Values estimated by a neural network for materials that may not exist.

[ML-r2SCAN+rVV10] BaSnOTe [Pbcm, orthorhombic]: electron density of states mass = 0.79 m_e